Estimates for ideal, clean interfaces

Within estimated r2SCAN+rVV10, Ti₅Si₄(001) on a ThRh₃(100) substrate is found to have a work of separation of 5.83 J/m2.